Calculated results with some random noise added

When a vacancy left by a missing N atom and Mg occupying one Al site side by side in 2H-AlN is calculated with approximate HSE06, the complex binding energy, Mg_Al(-1) + v_N(-1) → Mg_Al–v_N(-2) is 0.01 eV.

We ran approximate HSE06 on the Hf_Ga-V_O pair in beta-Ga2O3 (C2/m) (remark: Hf_Ga–v_O(+3) has rearranged away from the named sites) and found that its complex binding energy for total charge +3 is -1.09 eV.

We ran approximate HSE06 on In substituting for Hf paired with a Cu interstitial in monoclinic HfO2 (remark: the host may rearrange around In_Hf–Cu_i(-2)) and found that its binding energy for In_Hf(-1) + Cu_i(-1) → In_Hf–Cu_i(-2) is -0.07 eV.

We ran approximate HSE06 on a nearest-neighbor pair of a Li_Ga substitution and In in place of one Ga atom in wurtzite GaN and found that its binding energy of the -2 complex is -0.44 eV.

We ran approximate HSE06 on the Al-on-Zn substitution next to the Se monovacancy in sphalerite ZnSe (remark: the host may rearrange around Al_Zn–v_Se(0)) and found that its neutral-state association energy is -0.02 eV.

We ran approximate HSE06 on the Nb-on-Zr substitution in the first coordination shell of the O interstitial in m-ZrO2 and found that its reaction energy gain for Nb_Zr(+1) + O_i(+1) → Nb_Zr–O_i(+2) is 0.09 eV.

We ran approximate HSE06 on a nearest-neighbor pair of oxygen replacing a nitrogen atom and substitutional oxygen on the nitrogen sublattice in beta-Si3N4 (remark: the host may rearrange around O_N(-1)) and found that its binding energy (positive if they attract) (O_N(-1) + O_N(+1) → O_N–O_N(0)) is 1.12 eV.

We ran approximate HSE06 on Mg on the Al sublattice adjacent to substitutional La on the Al site in α-Al2O3 (R-3c) and found that its stabilization energy of the pair in La_Al(+2) + Mg_Al(0) → La_Al–Mg_Al(+2) is 0.61 eV.